Wherever a method is named below, the value is a machine-learned estimate of what it would give, not a calculation or measurement. Some random noise has been added.

The relaxed work of separation (impurity left on the energetically preferred surface) for ruthenium aluminide (110) bonded to sodium chloride (110) (rock salt structure) with 11.0 atoms/nm² of F in between (remark: not checked against measurements), according to ML-DFT (r2SCAN), is 0.3 J/m^2.
Evaluating the dopant segregation energy (best interface site relative to the semiconductor interior, negative if the interface is preferred) for substitutional Te at the zirconium monosilicide/silicon(110) interface (remark: an idealized interface) with ML-DFT (r2SCAN) gives about -1.81 eV.
The table lists the ML-DFT (r2SCAN) segregation energy per dopant atom for the Co interstitial at the germanium(110) face beneath a layer of tantalum carbide (rock salt) (remark: an idealized interface) as -2.8 eV.
The separation energy per unit area (after relaxation, impurity kept on the side that minimizes the energy) that ML-DFT (r2SCAN) assigns to tin(100) in contact with silicon nitride (0001) (β-silicon nitride structure) across an interface containing 3.3 atoms of S per square nanometre (remark: not checked against measurements) is 0.52 J/m^2.
The ML-hybrid DFT (HSE06) value of the binding energy (positive if they attract) (between neutral defects) for the Sb_W–Ruᵢ complex in tungstenite (WS₂) (P6₃/mmc) is 1.7 eV.
The impurity-modified work of separation for an overlayer of antimony(0001) on titanium dioxide (110) (rutile structure) with O at an areal density of 7.3 nm^-2 at the buried interface (remark: this method failed a lab check: a work of adhesion's change between two substrates), according to ML-r2SCAN+rVV10, is 1.2 J/m^2.
With ML-hybrid DFT (HSE06), the association energy (neutral defects, positive = bound) for Ti on Be's site next to interstitial S in wurtzite BeO (P63mc) is 5.9 eV.
For a cluster of one Ga and one Al substituted next to a vacancy in diamond cubic elemental silicon (remark: all defects neutral), the cumulative binding energy expected from ML-hybrid DFT (HSE06) is 2.7 eV.
For the trap binding energy (last interstitial only, all species neutral, positive if trapped) of one vanadium atom in an interstitial position bound to a vacancy with two B on neighbouring lattice sites in Ge, ML-hybrid DFT (HSE06) yields about 4.76 eV.
The ML-hybrid DFT (HSE06) functional places the Eb (neutral defects, positive if bound) for the Ge–Cl complex (Ge_Si–Cl_i) in diamond cubic Si (Fd-3m, #227) at about 0.5 eV.
If ML-hybrid DFT (HSE06) is used for a F_{N}-Ag_{i} pair in c-BN, the resulting binding energy (positive if they attract) (between neutral defects) is about 3.7 eV.
Note that the ML-DFT (r2SCAN) interfacial dopant segregation energy for one S atom in place of a host Si atom at the plane of contact between PdGa and silicon(001) (remark: an idealized interface) is -2.31 eV.
Using ML-r2SCAN+rVV10, we find that the relaxed separation work for the thallium(0001)/molybdenum disilicide (101) (molybdenum disilicide structure) stack with 1.3e15 atoms/cm² of Mg between the layers (remark: this method has passed no lab check, and failed one on pairs that react) is 1.4 J/m^2.
